Estimates from a network trained on simulations for real and hypothetical materials:

Cu4IrPt3O12 in Cm was studied in ML-DFT (r2SCAN), where its D$_{calc}$ equals 9 g/cc.
Within ML-r2SCAN+U, orthorhombic Co$_{2}$(TeO$_{3}$)Cl$_{2}$ in Pnma is found to have a vibrational free energy F$_{vib}$ at T = 298 K of 11 meV/atom.